Rough figures, taken from calculations and perturbed at random

## BN (space group F-43m), C on N's site next to C on N's site
approximate HSE06 results
E_bind (C_N′ + C_N× -> (C_N–C_N)′, energy cost of separating the pair): 0.89 eV

## GaN, Cd-Ca pair (Cd_Ga–Ca_Ga)
approximate HSE06 results
E_bind (Ca_Ga× + Cd_Ga′ -> (Ca_Ga–Cd_Ga)′, energy cost of separating the pair): 0.1 eV

## cassiterite (SnO₂), Sb-Sb pair (Sb_Sn–Sb_Sn)
approximate HSE06 results
E_bind (E_F = E_v + E_g/2, energy cost of separating the pair): -0.53 eV

## quartz (SiO₂) (space group P3₂21, No. 154), Ge-As pair (Ge_Si–As_Si)
approximate HSE06 results
E_bind (neutral defects, energy cost of separating the pair): 0.18 eV

## 4H-SiC (space group P6₃mc, No. 186), C-As pair (Cᵢ–As_Si)
approximate HSE06 results
E_bind (E_F = E_v + E_g/2, energy cost of separating the pair): 0.01 eV

## diamond cubic Si (space group Fd-3m), interstitial C next to interstitial H
approximate HSE06 results
E_bind (Cᵢ× + Hᵢ′ -> (Cᵢ–Hᵢ)′, energy cost of separating the pair): 2.07 eV

## Si2N2O (space group Cmc21), B on Si's site next to O on N's site
approximate HSE06 results
E_bind (B_Si× + O_N• -> (B_Si–O_N)•, energy cost of separating the pair): 0.94 eV

## 2H-MoS₂ (space group P6₃/mmc, No. 194), Ti-N pair (Ti_Mo–N_S)
approximate HSE06 results
E_bind (N_S′ + Ti_Mo′ -> (N_S–Ti_Mo)′′, energy cost of separating the pair): -0.35 eV

## zinc-blende GaAs (space group F-43m), In on Ga's site next to a vacancy of As
approximate HSE06 results
remark: v_As can rearrange into a lower defect
E_bind (In_Ga× + Va_As• -> (In_Ga–Va_As)•, energy cost of separating the pair): 0.91 eV

## Ge, S–vacancy pair (Va_Ge–S_Ge)
approximate HSE06 results
E_bind (neutral defects, energy cost of separating the pair): 2.8 eV

## monoclinic HfO₂ (space group P2₁/c, No. 14), Y-Ta pair (Y_Hf–Ta_Hf)
approximate HSE06 results
E_bind (E_F = E_v + E_g/2, energy cost of separating the pair): 0.42 eV

## monoclinic ZrO₂, F-F pair (Fᵢ–F_O)
approximate HSE06 results
remark: F_O–F_i can rearrange into a lower defect; the host may rearrange around F_i(0); F_i can rearrange into a lower defect
E_bind (F_O• + Fᵢ× -> (F_O–Fᵢ)•, energy cost of separating the pair): -0.14 eV

## HfZrO₄ (space group Pc, No. 7), Ti-Sc pair (Ti_Hf–Sc_Hf), ordered alloy structure
approximate HSE06 results
remark: the host may rearrange around Sc_Hf–Ti_Hf(+2); the host may rearrange around Sc_Hf(+1)
E_bind (Sc_Hf• + Ti_Hf• -> (Sc_Hf–Ti_Hf)••, energy cost of separating the pair): -0.02 eV

## monoclinic Ga₂O₃, Sn-Si pair (Sn_Ga–Si_Ga)
approximate HSE06 results
E_bind (neutral defects, energy cost of separating the pair): -0.5 eV

## MgO, Li-Al pair (Li_Mg–Al_Mg)
approximate HSE06 results
E_bind (Al_Mg• + Li_Mg′ -> (Al_Mg–Li_Mg)×, energy cost of separating the pair): 0 eV

## alpha-Al2O3 (space group R-3c), Ca on Al's site next to Ge on Al's site
approximate HSE06 results
E_bind (neutral defects, energy cost of separating the pair): 5.59 eV

## zinc-blende SiGe (space group F4̄3m, No. 216), O-vacancy pair (Oᵢ–Va_Si), ordered alloy structure
approximate HSE06 results
remark: v_Si–O_i(-1) can rearrange into a lower defect
E_bind (Va_Si′ + Oᵢ× -> (Va_Si–Oᵢ)′, energy cost of separating the pair): 1.8 eV

## ZrSiO4 (space group I41/amd), F on O's site next to F on O's site
approximate HSE06 results
remark: F_O–F_O(0) has rearranged away from the named sites; the host may rearrange around F_O–F_O(0)
E_bind (neutral defects, energy cost of separating the pair): 1.46 eV